Estimates for ideal, clean interfaces

{"compound": "trigonal CaZn2P2(0001)/tetragonal CuInS2(110) interface", "method": "estimated r2SCAN+rVV10", "W_sep [J/m^2]": 0.63}
{"compound": "tetragonal Hf5Te4(110)/orthorhombic OsAs2(010) interface", "method": "estimated r2SCAN+rVV10", "remark": "this method failed a lab check: work of separation", "W_sep [J/m^2]": 1.24}